# Neural-network predictions for materials that may not exist (not simulated directly)

With ML-r²SCAN with HSE06 band edges, we obtain for a RhBi/diamond (001) Schottky junction (remark: this method failed a lab check) a φBn of 4.4 eV.
With ML-r²SCAN with HSE06 band edges, we obtain for a Rh2P/3C-SiC (001) Schottky junction (remark: this method failed a lab check) a φBn of 0.6 eV.
With ML-r²SCAN with HSE06 band edges, we obtain for Mo2N on β-Ga2O3(100) (remark: this method failed a lab check) a φBn of 0.5 eV.
Calculations on a ZrB2/3C-SiC (001) Schottky junction with ML-r²SCAN with HSE06 band edges (remark: this method failed a lab check) yield a φBn of 0.5 eV.